Hf6 Mg1 Zn2 (P-62m); ML-r2SCAN meta-GGA; reflectivity for light of wavelength 550 nm: 55.4 %
Ti4Rh7As6 (R3m); ML-r2SCAN meta-GGA; reflectivity for light of wavelength 550 nm: 51.2 %